# Output of a DFT surrogate for materials that may not exist (not simulated directly)

CaAgAs(10-10)/silicon(111) heterointerface, lattice match 2
functional: ML-r2SCAN+rVV10 with HSE06 band edges
valence offset (film less substrate): 0.73 eV

lanthanum oxyfluoride (100)/tin dioxide (100) heterointerface
functional: ML-r2SCAN+rVV10 with HSE06 band edges
valence offset (film less substrate): 1.19 eV

Ca4As2O(001)/titanium dioxide (101) (I41/amd) heterointerface
functional: ML-r2SCAN+rVV10 with HSE06 band edges
valence offset (film less substrate): 3.38 eV

argon(111)/KErTe2(11-20) heterointerface, lattice match 2
functional: ML-r2SCAN+rVV10 with HSE06 band edges
remark: 4f levels left out
valence offset (film less substrate): -6.45 eV

Cu2HgSiTe4(110)/tellurium(10-10) heterointerface
functional: ML-r2SCAN+rVV10 with HSE06 band edges
valence offset (film less substrate): -0.21 eV

cuprous chromite (1-102)/silicon(111) heterointerface
functional: ML-r2SCAN+rVV10 with HSE06 band edges
valence offset (film less substrate): -1.22 eV

lanthanum copper oxyselenide (102)/zinc phosphide (100) heterointerface
functional: ML-r2SCAN+rVV10 with HSE06 band edges
valence offset (film less substrate): -0.56 eV

magnesium telluride (10-10)/RbErO2(0001) heterointerface
functional: ML-r2SCAN+rVV10 with HSE06 band edges
remark: 4f levels left out
valence offset (film less substrate): -2.39 eV

calcium telluride (100)/Cu2CdSnTe4(101) heterointerface
functional: ML-r2SCAN+rVV10 with HSE06 band edges
valence offset (film less substrate): -0.40 eV

arsenic pentoxide (101)/antimony telluride (0001) heterointerface
functional: ML-r2SCAN+rVV10 with HSE06 band edges
valence offset (film less substrate): -3.21 eV

ScAlN2(110) [wurtzite (10-10)]/thallium hexachloroplatinate (110) heterointerface
functional: ML-r2SCAN+rVV10 with HSE06 band edges
valence offset (film less substrate): 1.33 eV

Fm-3m NaBr(100) on I4/mmm Ca4P2O(001), fit 2
functional: ML-r2SCAN+rVV10 with HSE06 band edges
valence offset (film less substrate): -2.88 eV